Q: What does ML-r2SCAN+rVV10 give for the SbAsO4 bilayer (remark: this method failed a lab check)?
A: The reversible work of separation per unit interface area is 0.436 J/m².

Task: estimate the ML-r2SCAN+rVV10 result for Pm-3m LuPd(110) on Pnma MoGe2(001) (remark: this method failed a lab check).
Answer: work of separation (WoS) 2.98 J/m²

Task: estimate the ML-r2SCAN meta-GGA result for WCo3 (P63/mmc).
Answer: K0 255 GPa

Task: estimate the ML-r2SCAN meta-GGA result for a (312)-oriented surface of Fe5Rh7 (C2/m, #12).
Answer: work function 4.74 eV